Output of a DFT surrogate for known or invented materials

ML-r2SCAN+rVV10 run on ISeY (Pmmn), (001) surface plane finished: surface energy σ = 0.09 J/m²
ML-r2SCAN meta-GGA run on LiO4V2 (Fd-3m) finished: G = 62 GPa
ML-r2SCAN meta-GGA run on Ga3RuSr4 (Pmm2) finished: bulk resistivity at room temperature = 80 uOhm cm
ML-r2SCAN+rVV10 with HSE06 band edges run on Pm-3m VTc(111) on Fm-3m CaS(100) (remark: this method failed a lab check) finished: n-SBH = 0.55 eV
ML-r2SCAN+D3 run on amorphous As65Sb5Se17Te13 (remark: a learned potential made the glass) finished: formation energy E_f = 0.08 eV atom⁻¹
ML-r2SCAN+rVV10 run on amorphous Zr26.9Ca17.9O22.1N33.1 (remark: a learned potential made the glass) finished: ΔE_f = -2.26 eV atom⁻¹
ML-r2SCAN+rVV10 run on In(101) on YAlO3(001) (orthorhombic perovskite structure) (remark: this method failed a lab check) finished: ideal work of separation (W_sep) = 0.73 J/m²
ML-HSE06 hybrid DFT run on GeIn2Te (I-42d), Te_In (remark: further charges may be stable) finished: charge-state transition level (-/0) referenced to the VBM = 0.44 eV